A fitted model's guesses (not first-principles results):

| Crystal | Functional | Remark | Work of separation (WoS) [J m⁻²] |
|---|---|---|---|
| I4/m Ti5Te4(100) on R-3m KErS2(10-14) | ML-r2SCAN+rVV10 | this method failed a lab check | 0.3 |
| P213 CoSi(100) on Pm-3m BaSnO3(110), fit 3 | ML-r2SCAN+rVV10 | this method failed a lab check | 1.8 |
| film of Cmcm CaTi2O4(001) on Pna21 ZnGeN2(010) | ML-r2SCAN+rVV10 | this method failed a lab check | 2.2 |
| film of R-3m CdCl2(0001) on R-3m LiRhO2(0001) | ML-r2SCAN+rVV10 | this method failed a lab check | 0.4 |
| film of P-421c Pd4Se(001) on I4/mcm Mo5Si3(110) | ML-r2SCAN+rVV10 | this method failed a lab check | 4.6 |
| film of P63/mmc Cr2AlC(0001) on F-43m CdSe(110) | ML-r2SCAN+rVV10 | this method failed a lab check | 2.3 |
| film of Fm-3m Ni(100) on Fd-3m MgAl2O4(100) | ML-r2SCAN+rVV10 | this method failed a lab check | 2.0 |
| film of Pnnm NiSb2(010) on P3121 AlPO4(10-10) | ML-r2SCAN+rVV10 | this method failed a lab check | 0.3 |
| film of Pnma SrH2(100) on Pnma BaGe2O5(100) | ML-r2SCAN+rVV10 | this method failed a lab check | 0.4 |
| film of Pmc21 ScAlN2(100) [wurtzite (11-20)] on R-3c LaCuO3(10-14) | ML-r2SCAN+rVV10 | this method failed a lab check | 3.1 |
| film of Fm-3m MgS(100) on C2/c Y2SiO5(20-1) | ML-r2SCAN+rVV10 | this method failed a lab check | 0.9 |
| film of P-3m1 ZrS2(0001) on I4/mmm Sr2TiO4(001) | ML-r2SCAN+rVV10 | this method failed a lab check | 0.4 |
| Fm-3m CrN(100) on P-3m1 SnS2(0001) | ML-r2SCAN+rVV10 | this method failed a lab check | 0.9 |
| film of Fm-3m YH2(111) on F-43m InP(100) | ML-r2SCAN+rVV10 | this method failed a lab check | 1.7 |
| film of Fm-3m LiF(100) on P-4m2 AlInAs2(100) [zincblende (110)] | ML-r2SCAN+rVV10 | this method failed a lab check | 0.4 |
| film of P4/nmm CuMnAs(100) on Pa-3 FeS2(100) | ML-r2SCAN+rVV10 | this method failed a lab check | 1.5 |
| film of Pm-3m YMg(100) on I-42d AgInTe2(110) | ML-r2SCAN+rVV10 | this method failed a lab check | 2.3 |
| film of Im-3m Na(100) on Pnma TiSi(110) | ML-r2SCAN+rVV10 | this method failed a lab check | 1.0 |
| P42/mnm MgF2(101) on Fm-3m GeTe(110), fit 2 | ML-r2SCAN+rVV10 | this method failed a lab check | 0.2 |
| film of P63/mmc WS2(0001) on I-4 Cu2ZnGeTe4(001) | ML-r2SCAN+rVV10 | this method failed a lab check | 0.3 |
| film of R-3m RbNdSe2(0001) on I41/amd Sn(100) | ML-r2SCAN+rVV10 | this method failed a lab check | 0.3 |
| film of P-3m1 Mg3Sb2(10-11) on Fm-3m Cu(111), fit 2 | ML-r2SCAN+rVV10 | this method failed a lab check | 1.5 |
| film of Fm-3m ThN(111) on R-3m Ca2AsI(0001) | ML-r2SCAN+rVV10 | this method failed a lab check | 0.7 |
| film of Fm-3m Al(111) on R-3 ScCl3(0001) | ML-r2SCAN+rVV10 | this method failed a lab check | 0.2 |